Neural-network predictions for real and hypothetical materials:

- AsTe3 [Cmmm]: ML-r2SCAN+rVV10 E_coh with spin-orbit coupling 2.32 eV/atom